Surrogate-model predictions

NaCl-type TbN(100) covered by face-centered cubic Ag(111) by ML-predicted r2SCAN+rVV10 (remark: this method failed a lab check: work of separation) => ideal work of separation (W_sep) 1.24 J m⁻²
Au(001) on Ta-terminated Ta2N(0001) (ε-Fe2N structure) by ML-predicted r2SCAN+rVV10 (remark: this method has passed no lab check, and failed one on pairs that react) => separation work 4.51 J m⁻²
Fm-3m TaC(100) on Fm-3m BaSe(100) by ML-predicted r2SCAN+rVV10 (remark: this method failed a lab check: work of separation) => ideal work of separation (W_sep) 0.7 J m⁻²
hexagonal YCu5(10-10) covered by D019 Ti3Al(0001) by ML-predicted r2SCAN+rVV10 => ideal work of separation (W_sep) 3.34 J m⁻²
trigonal IrGe4(10-10) covered by hexagonal TaB2(10-12) by ML-predicted r2SCAN+rVV10 => ideal work of separation (W_sep) 3.17 J m⁻²
P42/mnm GeO2(110) on P212121 Ag2GeO3(010) by ML-predicted r2SCAN+rVV10 => ideal work of separation (W_sep) 1.28 J m⁻²
orthorhombic Ca3SiO(001) covered by monoclinic Lu2WO6(001) by ML-predicted r2SCAN+rVV10 => ideal work of separation (W_sep) 1.73 J m⁻²
P4/mmm CuAu(101) on Fm-3m Au(110) by ML-predicted r2SCAN+rVV10 => ideal work of separation (W_sep) 2.41 J m⁻²
La(001) on NaCl(001) (rock salt structure) by ML-predicted r2SCAN+rVV10 (remark: this method failed a lab check: a work of adhesion's change between two substrates) => separation work 0.32 J m⁻²
thortveitite-type In2Si2O7(010) covered by monoclinic LuNbO4(010) by ML-predicted r2SCAN+rVV10 => ideal work of separation (W_sep) 0.82 J m⁻²
trigonal CaMg2As2(10-11) covered by hexagonal WS2(0001) by ML-predicted r2SCAN+rVV10 => ideal work of separation (W_sep) 0.37 J m⁻²
Pm-3m NiAl(111) on P-3m1 CaMg2Bi2(0001) by ML-predicted r2SCAN+rVV10 (remark: this method failed a lab check: work of separation) => ideal work of separation (W_sep) 2.12 J m⁻²